Estimates, from a fitted model

Table. ML-estimated thermal conductivity [W/m·K].
Sm₃Al₅O₁₂ | 8
LaMn₃PSe₂O₇ | 1.7
RbAg7Se4 | 0.23
H₄SrMnN₄O₁₀ | 1.4
ScCsSe₂ | 1.4
Sr5Ga2Sb6 | 1.1
MgSiN₂Y₀.₀₀₅Yb₀.₀₁₅O₀.₀₃ (space group #33) | 18
Si₂.₇V₀.₃N₃.₇₁O₀.₂₂ | 19